As for MgAs2F12, its ML-estimated bulk modulus K is 14 GPa.

As for YNi4P12, its ML-estimated bulk modulus K is 170 GPa.

As for K2F3, its ML-estimated bulk modulus K is 30 GPa.

As for GaLa(OH)6, its ML-estimated bulk modulus K is 55 GPa.

As for Al4Fe0.06Co1.94NiIr (R-3m), its ML-estimated bulk modulus K is 180 GPa.

As for Na0.01Ni0.99O, its ML-estimated bulk modulus K is 190 GPa.

As for Cr3Pt0.95Rh0.05, its ML-estimated bulk modulus K is 230 GPa.

As for Hg2Sb6, its ML-estimated bulk modulus K is 48 GPa.